ScAu/AlSb(001)
functional: ML-r2SCAN with HSE06 band edges
remark: this method failed a lab check
Ec − EF at the interface: 0.7 eV

VRh₃/SiGe(100)
functional: ML-r2SCAN with HSE06 band edges
remark: this method failed a lab check
Ec − EF at the interface: 0.8 eV

RuZn₃/Si(100), with Ge segregation
functional: ML-r2SCAN with HSE06 band edges
remark: this method failed a lab check
Ec − EF at the interface: 0.5 eV

Pt₃Pb/β-Ga₂O₃(001)
functional: ML-r2SCAN with HSE06 band edges
remark: this method failed a lab check
Ec − EF at the interface: 1.2 eV

TiGa₃/InAlP₂(110)
functional: ML-r2SCAN with HSE06 band edges
remark: this method failed a lab check
Ec − EF at the interface: 1.0 eV

HfOs/diamond(100)
functional: ML-r2SCAN with HSE06 band edges
remark: this method failed a lab check
Ec − EF at the interface: 4.3 eV

ScPd₂Ga/N-terminated diamond(100)
functional: ML-r2SCAN with HSE06 band edges
remark: this method failed a lab check
Ec − EF at the interface: 3.5 eV

Sb/AlGaN₂(0001)
functional: ML-r2SCAN with HSE06 band edges
remark: this method failed a lab check
Ec − EF at the interface: 1.3 eV

WB on c-BN(001)
functional: ML-r2SCAN with HSE06 band edges
remark: this method failed a lab check
Ec − EF at the interface: 3.0 eV

Rh₂P/InGaP₂(110)
functional: ML-r2SCAN with HSE06 band edges
remark: this method failed a lab check
Ec − EF at the interface: 0.8 eV

MgPd/H-terminated diamond(100)
functional: ML-r2SCAN with HSE06 band edges
remark: this method failed a lab check
Ec − EF at the interface: 4.6 eV

ScZn12 on Si(110), with segregated Pt
functional: ML-r2SCAN with HSE06 band edges
remark: this method failed a lab check
Ec − EF at the interface: 0.6 eV

Hf₂Pd/diamond(111)
functional: ML-r2SCAN with HSE06 band edges
remark: this method failed a lab check
Ec − EF at the interface: 4.1 eV

Zr₃Cu₄Si₂/GaAs(100)
functional: ML-r2SCAN with HSE06 band edges
remark: this method failed a lab check
Ec − EF at the interface: 0.5 eV

YGa2 on AlGaAs2(110)
functional: ML-r2SCAN with HSE06 band edges
remark: this method failed a lab check
Ec − EF at the interface: 0.8 eV

LaRu₂/AlN(0001̄)
functional: ML-r2SCAN with HSE06 band edges
remark: this method failed a lab check
Ec − EF at the interface: 2.9 eV

Ca₅Au₂/4H-SiC(0001)
functional: ML-r2SCAN with HSE06 band edges
remark: this method failed a lab check
Ec − EF at the interface: 1.2 eV

LaPd₅/ZnSe(001)
functional: ML-r2SCAN with HSE06 band edges
remark: this method failed a lab check
Ec − EF at the interface: 0.9 eV

La3Sn7 on Ge(001)
functional: ML-r2SCAN with HSE06 band edges
remark: this method failed a lab check
Ec − EF at the interface: 0.3 eV

TaRh₃/Si(111)
functional: ML-r2SCAN with HSE06 band edges
remark: this method failed a lab check
Ec − EF at the interface: 0.6 eV

VPd₂/Si(111)
functional: ML-r2SCAN with HSE06 band edges
remark: this method failed a lab check
Ec − EF at the interface: 0.6 eV

Lu₅Si₃/Si(110)
functional: ML-r2SCAN with HSE06 band edges
remark: this method failed a lab check
Ec − EF at the interface: 0.3 eV

Ag3In on GaN(10-10)
functional: ML-r2SCAN with HSE06 band edges
remark: this method failed a lab check
Ec − EF at the interface: 1.2 eV

ScPd2Ga on Si(111)
functional: ML-r2SCAN with HSE06 band edges
remark: this method failed a lab check
Ec − EF at the interface: 0.4 eV